Estimated by a model fitted to DFT

Compound & Symmetry & System & Functional & Remark & Charge-state transition level (+1/0) referenced to the VBM [eV] \\
\hline
monoclinic HfO2 & P21/c & Al on Hf's site next to As on Hf's site & ML-hybrid DFT (HSE06) & shallow levels aren't counted & 0.74 \\